# Learned estimates of DFT results for materials that may not exist (not first-principles results)

[ML-HSE06] Li2MgF4 (R-3): estimated VBM–CBM gap = 9.4 eV